1. Y6GaSc3Se2 in C2/m, #12: ML-r2SCAN+rVV10 r.m.s. Fermi speed 1.9 ×10⁵ m/s
2. BaSr4Dy in P4/mmm, #123: ML-r²SCAN r.m.s. Fermi speed 2.6 ×10⁵ m/s
3. Y2NiPd3Al4 in P-4m2, #115: ML-r²SCAN r.m.s. Fermi speed 4.9 ×10⁵ m/s
4. Ni3Ti2Zn2 in R-3m, #166: ML-r²SCAN r.m.s. Fermi speed 3.2 ×10⁵ m/s